Estimated by a model fitted to DFT

{"compound": "tetragonal ZrSiS (001)/orthorhombic NiSi (001)", "method": "ML-r²SCAN+rVV10", "work of separation (WoS) [J m⁻²]": 1.22}
{"compound": "Fm-3m Co2MnSi(111) on C2/c ZrMo2O8(20-1)", "method": "ML-r²SCAN+rVV10", "remark": "this method failed a lab check: work of separation", "work of separation (WoS) [J m⁻²]": 1.91}
{"compound": "cubic BaMoO3 (100)/tetragonal Cu2S (101)", "method": "ML-r²SCAN+rVV10", "remark": "this method failed a lab check: work of separation", "work of separation (WoS) [J m⁻²]": 1.21}
{"compound": "bcc Nb (110)/α-MoGe2 (101)", "method": "ML-r²SCAN+rVV10", "work of separation (WoS) [J m⁻²]": 4.03}
{"compound": "cubic PtAl (110)/cubic AlP (110)", "method": "ML-r²SCAN+rVV10", "remark": "this method failed a lab check: work of separation", "work of separation (WoS) [J m⁻²]": 2.13}
{"compound": "C2/m Sr2Ru3O10(10-1) on I4/mcm W2B(001)", "method": "ML-r²SCAN+rVV10", "work of separation (WoS) [J m⁻²]": 5.79}
{"compound": "orthorhombic LaScO3 (001)/cubic GaN (110)", "method": "ML-r²SCAN+rVV10", "work of separation (WoS) [J m⁻²]": 2.41}
{"compound": "spinel ZnRh2O4 (100)/cubic NbRuSb (100)", "method": "ML-r²SCAN+rVV10", "work of separation (WoS) [J m⁻²]": 3.43}